| Formula | Functional | Remark | Estimated band gap energy by the Tauc method [eV] |
|---|---|---|---|
| SiO$_2$-ZrO$_2$ glass (26 mol% ZrO$_2$, balance SiO$_2$) | ML-r2SCAN with HSE06's shift | a learned potential made the glass; this method failed a lab check | 5.94 |
| amorphous Bi55Al45 oxide | ML-r2SCAN with HSE06's shift | a learned potential made the glass; this method failed a lab check | 3.49 |
| amorphous As53Al47 oxynitride with 35% N | ML-r2SCAN with HSE06's shift | a learned potential made the glass; this method failed a lab check | 3.87 |
| amorphous Fe61Bi39 oxide | ML-r2SCAN with HSE06's shift | a learned potential made the glass; this method failed a lab check | 3.45 |
| HfO$_2$-Al$_2$O$_3$-ZrO$_2$ glass (molar ratio 80.7:10.5:8.8) | ML-r2SCAN with HSE06's shift | a learned potential made the glass; this method failed a lab check | 5.47 |
| amorphous Mo40B37Ti23 oxynitride with 24% N | ML-r2SCAN with HSE06's shift | a learned potential made the glass; this method failed a lab check | 3.38 |
| WO$_3$-Y$_2$O$_3$ glass (molar ratio 71:29) | ML-r2SCAN with HSE06's shift | a learned potential made the glass; this method failed a lab check | 4.35 |
| La$_2$O$_3$-TiO$_2$-GeO$_2$-Ta$_2$O$_5$ glass (molar ratio 27:45.9:18.9:8.1) | ML-r2SCAN with HSE06's shift | a learned potential made the glass; this method failed a lab check | 4.57 |
| TiO$_2$-ZrO$_2$-P$_2$O$_5$-BaO glass (molar ratio 40:29.7:14.3:16) | ML-r2SCAN with HSE06's shift | a learned potential made the glass; this method failed a lab check | 4.43 |
| Si$_{0.44}$Al$_{0.36}$Y$_{0.2}$O$_{1.05}$N$_{0.45}$ glass | ML-r2SCAN with HSE06's shift | a learned potential made the glass; this method failed a lab check | 4.97 |
| Se$_{49}$As$_{35}$Te$_{16}$ glass | ML-r2SCAN with HSE06's shift | a learned potential made the glass; this method failed a lab check | 1.21 |
| La$_2$O$_3$-PbO glass (molar ratio 43.9:56.1) | ML-r2SCAN with HSE06's shift | a learned potential made the glass; this method failed a lab check | 2.81 |
| SnO$_2$-ZnO-Ga$_2$O$_3$ glass (molar ratio 71.7:21.4:7) | ML-r2SCAN with HSE06's shift | a learned potential made the glass; this method failed a lab check | 2.25 |
| WO$_3$-TiO$_2$ glass (molar ratio 53:47) | ML-r2SCAN with HSE06's shift | a learned potential made the glass; this method failed a lab check | 4.03 |
| Se$_{68}$Te$_{12}$Sb$_{10}$In$_{10}$ glass | ML-r2SCAN with HSE06's shift | a learned potential made the glass; this method failed a lab check | 1.03 |
| amorphous Hf68C32 oxynitride with 5% N | ML-r2SCAN with HSE06's shift | a learned potential made the glass; this method failed a lab check | 4.78 |
| SiO$_2$-B$_2$O$_3$-Ga$_2$O$_3$ glass (molar ratio 65.8:24.8:9.4) | ML-r2SCAN with HSE06's shift | a learned potential made the glass; this method failed a lab check | 6.26 |
| Nb$_{60}$Ge$_{25}$S$_{15}$ glass | ML-r2SCAN with HSE06's shift | a learned potential made the glass; this method failed a lab check | 2.78 |
| Si$_{0.68}$Mg$_{0.32}$O$_{0.81}$N$_{0.58}$ glass | ML-r2SCAN with HSE06's shift | a learned potential made the glass; this method failed a lab check | 5.15 |
| Al$_2$O$_3$/WO$_3$-doped ZrO$_2$ glass (9.3 mol% Al$_2$O$_3$ and 5.5 mol% WO$_3$) | ML-r2SCAN with HSE06's shift | a learned potential made the glass; this method failed a lab check | 4.63 |
| amorphous Ti47Si22C19P12 oxide | ML-r2SCAN with HSE06's shift | a learned potential made the glass; this method failed a lab check | 4.34 |
| Hf$_{0.79}$Ba$_{0.21}$O$_{0.84}$N$_{0.63}$ glass | ML-r2SCAN with HSE06's shift | a learned potential made the glass; this method failed a lab check | 3.31 |
| amorphous Ni52Si34Sr14 oxide | ML-r2SCAN with HSE06's shift | a learned potential made the glass; this method failed a lab check | 4.66 |
| W$_{39}$Se$_{37}$Al$_{24}$ glass | ML-r2SCAN with HSE06's shift | a learned potential made the glass; this method failed a lab check | 2.23 |
| amorphous Si59Ti24Fe17 oxynitride with 38% N | ML-r2SCAN with HSE06's shift | a learned potential made the glass; this method failed a lab check | 3.49 |
| Si$_{0.66}$B$_{0.34}$O$_{1.03}$N$_{0.53}$ glass | ML-r2SCAN with HSE06's shift | a learned potential made the glass; this method failed a lab check | 5.40 |
| Te$_{89}$B$_7$Sb$_4$ glass | ML-r2SCAN with HSE06's shift | a learned potential made the glass; this method failed a lab check | 0.56 |
| amorphous Ni60Si22Y18 oxynitride with 12% N | ML-r2SCAN with HSE06's shift | a learned potential made the glass; this method failed a lab check | 4.01 |
| S$_{58}$As$_{21}$Ge$_{16}$Ti$_5$ glass | ML-r2SCAN with HSE06's shift | a learned potential made the glass; this method failed a lab check | 1.92 |
| Nb$_2$O$_5$-SiO$_2$-Al$_2$O$_3$ glass (molar ratio 57.4:36.1:6.6) | ML-r2SCAN with HSE06's shift | a learned potential made the glass; this method failed a lab check | 4.32 |
| Zr$_{0.6}$P$_{0.17}$Al$_{0.15}$Si$_{0.08}$O$_{0.9}$N$_{0.74}$ glass | ML-r2SCAN with HSE06's shift | a learned potential made the glass; this method failed a lab check | 3.48 |
| amorphous Si43Zr35La12Hf10 oxide | ML-r2SCAN with HSE06's shift | a learned potential made the glass; this method failed a lab check | 5.65 |